Rough figures, taken from calculations and perturbed at random.

The approximate r2SCAN (VASP, relaxed) data give the change in n-type Schottky barrier height for Se for Ge in the film (site 1, with 4 Ti, 2 Ge and 1 Si as neighbours) at a contact of amorphous Ti0.50(Si,Ge)0.50 on Si0.5Ge0.5, sample 22 as 0.0 eV.
The (3-/-) level relative to the valence band maximum that approximate PBE0 assigns to a Mg–N defect pair (MgHf–NO) in hafnium(IV) oxide (HfO$_2$) (Pca2$_1$, orthorhombic) (remark: Mg_Hf–N_O(-1) has rearranged away from the named sites; the host may rearrange around Mg_Hf–N_O(-1)) is about 2.9 eV.
This section concerns diffusion of Al-site In via Al vacancies in corundum aluminum(III) oxide (R$\bar{3}$c, rhombohedral, triply negative), whose energy of the highest saddle point for an impurity jump in approximate r2SCAN is about 2.47 eV.
The activation energy for diffusion obtained with approximate r2SCAN for diffusion of Pt-site Ru via Pt vacancies in fcc platinum (Fm$\bar{3}$m, cubic) (remark: The final single points moved r2SCAN's barrier by -0.27 eV, so it depends on the k-points, or on which electronic state a run finds) is about 2.28 eV.
Within the approximate r2SCAN approximation, the [0 0 1] migration barrier for migration of the In interstitial in zircon-type hafnium(IV) silicate (I4$_1$/amd, tetragonal, singly positive) takes the value 0.6 eV.
The table lists the approximate HSE06 (Ansatz, unrelaxed) segregation energy relative to the bulk for Sn_Si in the film at the a-Ti$_{0.50}$Si$_{0.50}$/Si interface (sample 11, site 1, neighbors: 6 Ti, 2 Si) as 0.45 eV.
For the metastable (5-/4-) level relative to the valence band maximum of a Mg–W defect pair (MgHf–WHf) in ordered Hf$_{0.5}$Zr$_{0.5}$O$_2$ (Pc, monoclinic, ordered alloy structure) (remark: some electrons of Mg_Hf–W_Hf(-5) may be the host's own; Mg_Hf–W_Hf(-5) may not be converged), approximate HSE06 yields about 5.0 eV.
Within approximate HSE06 + SOC, the conduction-band offset (In$_{0.875}$Al$_{0.125}$As$_{0.875}$P$_{0.125}$ minus GaAs$_{0.25}$Sb$_{0.75}$) for the GaAs$_{0.25}$Sb$_{0.75}$–In$_{0.875}$Al$_{0.125}$As$_{0.875}$P$_{0.125}$ heterointerface (substrate: InAs$_{0.625}$P$_{0.375}$(001)) comes to about -0.82 eV.
The approximate r2SCAN prediction for the 3D migration barrier of diffusion of O-site F via O vacancies in corundum aluminum(III) oxide (R$\bar{3}$c, rhombohedral, triply positive) (remark: The guest and the vacancy have formal charges of one sign, so they may repel, and be kept together only by the definition) is 1.3 eV.
In this work, the electron injection barrier for the Mo$_2$B(211)/cubic CuI(110) contact (remark: this method failed a lab check: a barrier's change between two metals on one substrate) at the approximate r2SCAN+rVV10 with HSE06 band edges level is about 1.4 eV.
